# Values estimated by a neural network for materials that may not exist (not first-principles results)

Task: estimate the ML-r2SCAN and r2SCAN+rVV10 result for Cu2Mg3S4 (#137).
Answer: static relative permittivity 9.4

Task: estimate the ML-r2SCAN result for AlIr3S4 (#223).
Answer: K_0 169 GPa